According to ML-r2SCAN with HSE06 band edges, Ca on the Ge site (Ca_{Ge}) in V₂CaGeO₈ in R-3 (at the allowed chemical potentials that minimize its formation energy) (remark: further charges may be stable) has a formation energy with Fermi level in mid gap of 3.5 eV. At the ML model of the study of a defect (r2SCAN+rVV10, against HSE06's band edges) level, the H interstitial (Hᵢ) in ordered BeGe₀.₅Si₀.₅As₂ in C2 (remark: further charges may be stable) shows a defect's formation energy in mid-gap, under the growth that favours it of 2.0 eV. According to ML-r2SCAN+rVV10 with HSE06 band edges, the O interstitial (Oᵢ) in CdNa₂GeTe₂Se₂ in C2 (at the allowed chemical potentials that minimize its formation energy) (remark: further charges may be stable) has a formation energy with Fermi level in mid gap of 1.5 eV. At the ML model of the study of a defect (r2SCAN, against HSE06's band edges, with one trapped carrier's self-interaction removed) level, a Ni substitutional on B (NiB) in BiSiBO₅ in P3₁ (remark: further charges may be stable) shows a defect's formation energy in mid-gap, under the growth that favours it of 0.3 eV.